Surrogate-model predictions

At the ML-HSE06 level, a complex of a Be_Si substitution and Y in place of one Si atom in 4H-SiC (P63mc) shows a binding energy (positive if they attract) (Fermi level at the valence band's top) of 1.43 eV.
At the ML-estimated HSE06 level, Mg on C's site next to interstitial Cu in diamond (C) shows a binding energy of the complex formed via Mg_C(-2) + Cu_i(+1) → Mg_C–Cu_i(-1) of 3.99 eV.
At the estimated HSE06 level, the Sr_Ga-Ni_i complex in β-Ga2O3 shows a binding energy for all-neutral constituents of 3.02 eV.
At the ML-HSE06 level, Sn occupying one Ga site in the first coordination shell of the Zr-on-Ga substitution in zinc-blende GaAs shows a fixed-charge binding energy for Sn_Ga(+1) + Zr_Ga(+1) + 2 e⁻ → Sn_Ga–Zr_Ga(0) of -0.26 eV.
At the ML-HSE06 level, a complex of As replacing an O atom and substitutional Na on the Si sublattice in low quartz (SiO2) shows a fixed-charge binding energy (q = +1) of 7.42 eV.
According to surrogate HSE06, F on the N site beside C replacing a N atom in wurtzite GaN has a binding energy (positive if they attract) (C_N(-1) + F_N(0) → C_N–F_N(-1)) of 0.42 eV.
At the estimated hybrid DFT (HSE06) level, a defect pair of aluminum-site magnesium and interstitial vanadium in alpha-alumina (R-3c) shows a binding energy (positive if they attract) (Mg_Al(-1) + vanadium_i(0) → Mg_Al–vanadium_i(-1)) of 0.26 eV.
According to surrogate HSE06, Na occupying one Al site paired with Si at a site normally held by Al at nearest-neighbour distance in wurtzite AlN has a charge-neutral pair binding energy of 5.31 eV.
According to estimated HSE06, the nearest-neighbour configuration of interstitial Hf and interstitial Ni in m-HfO2 has a binding energy of the pair in charge state +1 of 0.65 eV.
According to estimated HSE06, the Zn-on-In substitution with the Si-on-O substitution as its nearest neighbour in bixbyite In2O3 has a fixed-charge binding energy (q = +1) of 2.14 eV.
According to ML-HSE06, La on Zr's site next to interstitial C in Hf0.5Zr0.5O2 in hafnia's polar orthorhombic form, with Hf and Zr in alternate (001) planes has a binding energy (positive if they attract) (Fermi level at the conduction band's bottom) of 0.17 eV.
At the ML-HSE06 level, La replacing a Hf atom next to substitutional Mo on the Si sublattice in HfSiO4 (I41/amd) shows a fixed-charge binding energy (q = +1) of 0.77 eV.